| Crystal | Space group | Theory | Modulus of rigidity (G) [GPa] |
|---|---|---|---|
| Cs1 Se2 Tl1 | C2/c | ML-r²SCAN+rVV10 | 6.2 |
| Zr3CrSi | P4mm | ML-r2SCAN | 51 |